# Machine-learning estimates for real and hypothetical materials

formula	symmetry	functional	result
KGe2O3N	P6_322	ML-r²SCAN shifted to the HSE06 gap	birefringence at long wavelengths 0.041
Al14P8Te9	P2_1	ML-r²SCAN	predicted least direct gap slope with log volume 1.95 eV